Neural-network predictions for possibly hypothetical materials (not first-principles results)

According to ML-r2SCAN, the SSb2Sc3 (10-13) surface [P-3m1, #164] has an E_surf of 0.68 J/m².

At the ML-r2SCAN level, CaLaGa3Ge2 [P2/m] shows a shear modulus of 39.1 GPa.